ML estimates (not first-principles results):

With ML-r2SCAN+rVV10 with HSE06 band edges, we obtain for 1L ZrSe2 on a Ta(111) electrode (remark: this method failed a lab check) an n-type SBH of 0.41 eV.
Calculations on monolayer GaTe on Sb(01-12) with ML-r2SCAN+rVV10 with HSE06 band edges (remark: this method failed a lab check) yield an n-type SBH of 0.65 eV.
With ML-r2SCAN+rVV10 with HSE06 band edges, we obtain for 1L SnSe on a HfTe2 electrode (remark: this method failed a lab check) an n-type SBH of 1.44 eV.
Calculations on 1L phosphorene on a TaSe2 electrode with ML-r2SCAN+rVV10 with HSE06 band edges (remark: this method failed a lab check) yield an n-type SBH of 1.33 eV.